* amorphous SiO2/HfO2 with a mixed-oxide dipole layer (75% Li, 25% Tl): ML-r²SCAN (remark: a learned potential made the glass; this method failed a lab check; the HfO2 is largely crystalline) ΔVt -1.044 V